Surrogate-model predictions

[ML-estimated r²SCAN+rVV10] SrPd2(100) on LuS(100): ideal work of separation (W_sep) = 1.93 J/m2
[ML-estimated r²SCAN+rVV10] InGaN2(100) [wurtzite (11-20)] on MgAs4(100): ideal work of separation (W_sep) = 1.14 J/m2
[ML-estimated r²SCAN+rVV10] K(110) on NaBr(110) (remark: this method failed a lab check: work of separation): ideal work of separation (W_sep) = 0.3 J/m2
[ML-estimated r²SCAN+rVV10] Y2BiO2(103) on KPrO2(10-14) (remark: this method failed a lab check: work of separation): ideal work of separation (W_sep) = 0.72 J/m2
[ML-estimated r²SCAN+rVV10] V3B4(001) on TaTe4(100): ideal work of separation (W_sep) = 2.23 J/m2
[ML-estimated r²SCAN+rVV10] Pm-3m CoGa(110) on Fd-3m Si(100) (remark: this method failed a lab check: work of separation): ideal work of separation (W_sep) = 2.93 J/m2
[ML-estimated r²SCAN+rVV10] NbTe2(20-1) on SiO2(100) [I-42d] (remark: this method failed a lab check: work of separation): ideal work of separation (W_sep) = 0.54 J/m2
[ML-estimated r²SCAN+rVV10] Ga(010)/Si-terminated Ti3SiC2(0001) (remark: this method has passed no lab check, and failed one on pairs that react): separation work = 2.12 J/m2
[ML-estimated r²SCAN+rVV10] MnPt(001) on NiSb(10-10): ideal work of separation (W_sep) = 2.57 J/m2
[ML-estimated r²SCAN+rVV10] P4/mmm MnIr(112) on Fm-3m LaMg3(100): ideal work of separation (W_sep) = 3.15 J/m2
[ML-estimated r²SCAN+rVV10] InSe(0001) [P63/mmc] on ThO2(111): ideal work of separation (W_sep) = 0.48 J/m2
[ML-estimated r²SCAN+rVV10] Pd3P2S8(0001) on WSe2(0001): ideal work of separation (W_sep) = 0.15 J/m2
[ML-estimated r²SCAN+rVV10] Fm-3m Au(100) on P6/mmm TiB2(0001): ideal work of separation (W_sep) = 4.58 J/m2
[ML-estimated r²SCAN+rVV10] HfMo2(111) on PdTe2(0001): ideal work of separation (W_sep) = 2.89 J/m2
[ML-estimated r²SCAN+rVV10] Dy(10-10) on SiC(110) [F-43m] (remark: this method failed a lab check: work of separation): ideal work of separation (W_sep) = 3.41 J/m2
[ML-estimated r²SCAN+rVV10] R3m NiS(10-11) on P213 PdGa(100): ideal work of separation (W_sep) = 1.74 J/m2
[ML-estimated r²SCAN+rVV10] V(110) on MgV2O6(001) (remark: this method failed a lab check: work of separation): ideal work of separation (W_sep) = 3.3 J/m2
[ML-estimated r²SCAN+rVV10] NbTe2(20-1) on Ir4Si5(100): ideal work of separation (W_sep) = 1.15 J/m2
[ML-estimated r²SCAN+rVV10] TaSe3(10-1) on TiRu(100): ideal work of separation (W_sep) = 2.85 J/m2
[ML-estimated r²SCAN+rVV10] Hf2Si(101) on MoP(0001): ideal work of separation (W_sep) = 4.34 J/m2
[ML-estimated r²SCAN+rVV10] hexagonal Co(0001) on AlN(10-10) (remark: this method failed a lab check: work of separation): ideal work of separation (W_sep) = 2.27 J/m2
[ML-estimated r²SCAN+rVV10] Ca3GeO(121) on CaO2(001): ideal work of separation (W_sep) = 3.03 J/m2
[ML-estimated r²SCAN+rVV10] Pm-3m TiRu(110) on Pnma SrCaGe(100) (remark: this method failed a lab check: work of separation): ideal work of separation (W_sep) = 1.51 J/m2
[ML-estimated r²SCAN+rVV10] ZrMo2(100) on ScNiSb(100) (remark: this method failed a lab check: work of separation): ideal work of separation (W_sep) = 2.9 J/m2